Cu3As3N4Se2 (C2, #5), Cu vacancy (V_Cu) by ML-HSE (remark: further charges may be stable) → transition level above valence band (0/-1) 0.07 eV
Ag(001)/CaZrO3(001) (orthorhombic perovskite type) interface by ML-r²SCAN+rVV10 with HSE06 band edges → electron barrier 2.01 eV
Mn3Al2Ge (manganese aluminum germanide) (Cmmm, #65), (100) face by ML-r²SCAN → work function 4.48 eV
Rh(111)/ZrO2(210) (polar orthorhombic hafnia structure) interface by ML-r²SCAN+rVV10 (remark: this method failed a lab check) → work of separation 1.53 J/m²
1L GaTe in contact with Rh(110) by ML-r²SCAN+rVV10 → unrelaxed work of separation 1.67 J/m²
SnMg2Te2I2 (P-3m1, #164) by ML-r²SCAN and r²SCAN+rVV10 → electronic permittivity 7.76
amorphous SiO2/HfO2 stack with an oxide layer whose cations are 75% aluminum and 25% scandium by ML-r²SCAN (remark: a learned potential made the glass; this method failed a lab check; the HfO2 is largely crystalline) → threshold shift 0.070 V
β-In0.25Ga1.75O3/β-Au2O3 on β-Al1.25Ga0.75O3(010) by an ML model of a dielectric-dependent hybrid + SOC (remark: this method failed a lab check) → hole barrier from the first layer into the second -0.22 eV
Zr-Ta-Hf compound Zr6TaHf2 (P-62m, #189) by ML-GGA-PBEsol → formation energy 0.06 eV/atom
GaNbTiLaO7 (P-1, #2) by ML-r²SCAN → formation energy -3.04 eV/atom
NbPO4 (C222_1, #20) by ML-r²SCAN+U → hole mass 1.87 m_e
Ir(111)/B-terminated NbB2(0001) (aluminium diboride type) interface by ML-r²SCAN+rVV10 (remark: this method failed a lab check) → work of separation 4.31 J/m²
1L ZrS2 in contact with Ta(110) by ML-r²SCAN+rVV10 with HSE06 band edges (remark: this method failed a lab check) → electron barrier 0.66 eV
LaAg3Ge4O12 (Im-3) by ML-r²SCAN → formation energy -1.56 eV/atom
a-Ga45Te31Sb24 by ML-r²SCAN+D3 (remark: a learned potential made the glass) → estimated gap without tail states 1.27 eV
Ge4MnBi2 (I4/mcm), neutral Bi vacancy, Bi-rich by ML-r²SCAN → formation energy 0.78 eV
Sc-Mo-Sn compound ScMo6Sn6 (P6/mmm, #191) by ML-r²SCAN → formation energy -0.04 eV/atom
SnHfS2 (P63/mmc) by ML-PBEsol + SOC → phonon-limited resistivity at 300 K 29.5 μΩ cm
LaSe(100) (Fm-3m) contact to YTaO4(001) (P2/c) by ML-r²SCAN+rVV10 with HSE06 band edges (remark: this method failed a lab check) → electron barrier 0.50 eV
a-In2O3-Ga2O3-SiO2 (molar ratio 56.1:30.8:13.1) by ML-r²SCAN (remark: a learned potential made the glass) → static dielectric constant 13.8
Al0.0625Ga0.9375As0.4375Sb0.5625/InxAl1−xP (x = 0.3125) on In0.25Ga0.75As(001) by ML-HSE06 + SOC (remark: this method failed a lab check) → electron barrier from the first layer into the second -0.22 eV
RbYS2 (rubidium yttrium sulfide) (R-3m, #166), As atom occupying a S lattice site (As_S), under the most favorable growth conditions for the defect by ML-r²SCAN+rVV10 with HSE06 band edges (remark: further charges may be stable) → formation energy with Fermi level in mid gap 1.32 eV
Pt, dilute Si impurity by ML-r²SCAN → heat of solution from its element -1.40 eV
Ta(110)/NbC(001) (rock salt type) interface by ML-r²SCAN+rVV10 (remark: this method failed a lab check) → work of separation 3.88 J/m²
Cs3Ca2PaO6 (cesium calcium protactinium oxide) (C2/m, #12), (001) face, from the bulk band edges by ML-HSE → ionization energy 2.31 eV
Ge(100) (Fd-3m)/LiZnP(110) (F-43m) interface by ML-r²SCAN+rVV10 (remark: this method failed a lab check) → work of separation 1.24 J/m²
a-Ge47P28Te25 by ML-r²SCAN with HSE06's shift (remark: a learned potential made the glass; this method failed a lab check) → estimated Tauc gap 0.31 eV
a-MgO-La2O3-SiO2 (molar ratio 58.7:25:16.2) by ML-HSE (remark: a learned potential made the glass) → estimated gap with tail states 4.97 eV
Ni-In-Bi compound Ni2InBi3 (Cmcm, #63) by ML-r²SCAN+rVV10 → estimated band gap 0.00 eV
Mo-Ag compound MoAg3 (P6_3/mmc, #194), neutral Mo vacancy (V_Mo), μ_Mo at the Mo-rich limit by ML-r²SCAN → formation energy 0.73 eV
La-Y-Zn-Co compound La3Y2Zn2Co8 (I4/mmm, #139) by ML-GGA-PBEsol → phonon-limited resistivity at 300 K 97 μΩ cm
Hf-In-Bi compound HfInBi2 (R-3m, #166), (0001) face by ML-r²SCAN+rVV10 → work function 4.13 eV